Estimates for ideal, clean interfaces

Compound; Theory; Remark; Work of separation (WoS) [J/m²]
film of VRh3(110) on HgPo(110); surrogate r2SCAN+rVV10; -; 2.88
film of Co2Si(101) on MgSiAs2(110); surrogate r2SCAN+rVV10; this method failed a lab check: work of separation; 2.58
film of Hf2S(10-12) on Be(0001); surrogate r2SCAN+rVV10; -; 2.94
Pm-3m HfIr3(111) on P3121 GeO2(10-10); surrogate r2SCAN+rVV10; this method failed a lab check: work of separation; 3.59